ML-r2SCAN+rVV10 predicts that AsCaMgPSr (Cmc2_1) has a mean phonon frequency of 181 cm-1.
ML-r2SCAN meta-GGA gives AuFe3 (P4/mmm) a largest atomic moment of 3.0 μB.